A fitted model's guesses.

Calculations on UO2Br2·3H2O (P2_1/c) with ML-HSE06 yield a predicted band gap of 3.37 eV.

With ML-HSE06, we obtain for Cr2Se (Cmcm) a predicted band gap of 0.00 eV.

With ML-HSE06, we obtain for NiAu4Pt (C2/m) a predicted band gap of 0.00 eV.

With ML-HSE06, we obtain for Cs4Ce3YS8 (R-3m) a predicted band gap of 2.70 eV.

Calculations on Mg7SiBAs6N (C2) with ML-HSE06 yield a predicted band gap of 1.52 eV.

Calculations on Ta6Cr6In2Ga4Mo3W3 (R32) with ML-HSE06 yield a predicted band gap of 0.00 eV.

With ML-HSE06, we obtain for Ba4O3F2 (C2/m) a predicted band gap of 4.12 eV.

With ML-HSE06, we obtain for LaIn(CO3)2 (C2/c) a predicted band gap of 4.90 eV.